{"compound": "Mo4Si5S", "space_group": "C2/m", "method": "ML-r2SCAN", "reflectance (633 nm) [%]": 47.0}
{"compound": "ZrPdCr2Ni", "space_group": "I4mm", "method": "ML-r2SCAN", "reflectance (633 nm) [%]": 56.1}
{"compound": "BaPd2Au4", "space_group": "I4/mmm", "method": "ML-r2SCAN", "reflectance (633 nm) [%]": 54.6}
{"compound": "Sc3Co3Ga8", "space_group": "Immm", "method": "ML-r2SCAN", "reflectance (633 nm) [%]": 53.6}
{"compound": "LaRuRhB2", "space_group": "F222", "method": "ML-r2SCAN", "reflectance (633 nm) [%]": 47.1}
{"compound": "Hf5Al4VC9", "space_group": "Cmmm", "method": "ML-r2SCAN", "reflectance (633 nm) [%]": 41.0}
{"compound": "Mn5Te7", "space_group": "Cmmm", "method": "ML-r2SCAN", "reflectance (633 nm) [%]": 40.4}
{"compound": "LaCu6Ga6", "space_group": "Immm", "method": "ML-r2SCAN", "reflectance (633 nm) [%]": 63.4}